Estimates, from a fitted model

Columns: ML-estimated static dielectric constant; ML-estimated Debye θ [kelvins]
Eu$_2$MgGe$_2$O$_7$: 9.6, 370
Al$_{0.95}$B$_{0.05}$N: 9.5, 950
LuBi$_4$ClO$_7$: 28.4, 230
niobium titanium aluminum sulfide (NbTiAlS$_6$): 43.1, 330
HoScSe3: 20.6, 250
Rb$_2$Tl$_2$TeI$_8$: 12.2, 98
calcium zirconium oxide (Ca$_2$Zr$_3$O$_8$): 17.9, 530
Ag2Sb4O11: 10.9, 370
barium manganese copper oxide (Ba$_2$Mn$_2$CuO$_7$): 15.6, 360
CrCO$_3$: 7.9, 650